Predictions of a model fitted to DFT for known or invented materials:

ML-r2SCAN on a learned potential's paths predicts that Mo_i diffusion in Fe3TeMoSe (P6_3/mmc, No. 194) (path: the easiest) has a migration energy barrier of 1.0 eV.

ML-HSE06 on a learned potential's paths predicts that Vac_K migration in MnK2As2O6 (P2_1, No. 4) (ion charge: 2, path: the easiest) has a migration energy barrier of 0.5 eV.

ML-r2SCAN on a learned potential's paths predicts that Vac_Mo migration in Mo5P3 (I4/mcm, No. 140) (path: the easiest) has a migration energy barrier of 2.3 eV.

ML-r2SCAN on a learned potential's paths predicts that Vac_O migration in neodymium oxysulphide (Nd2O2S) (Pnnm, No. 58) (ion charge: -2, path: the easiest) has a migration energy barrier of 0.8 eV.

ML-r2SCAN+rVV10 on a learned potential's paths gives Te_i diffusion in Ta2Te3 (C2/m, No. 12) (path: the easiest) a migration energy barrier of 0.3 eV.

ML-HSE06 on a learned potential's paths predicts that Cu_i diffusion in Cu2CeK2S4 (C2/m, No. 12) (ion charge: 1, path: the easiest) has a migration energy barrier of 0.3 eV.

ML-r2SCAN on a learned potential's paths predicts that Vac_Ba migration in barium metaniobate (BaNb2O6) (Pbam, No. 55) (ion charge: 2, path: the easiest) has a migration energy barrier of 3.1 eV.

ML-r2SCAN on a learned potential's paths gives Zn_i diffusion in LaZn2O6P (Pnma, No. 62) (ion charge: 2, path: the easiest) a migration energy barrier of 0.4 eV.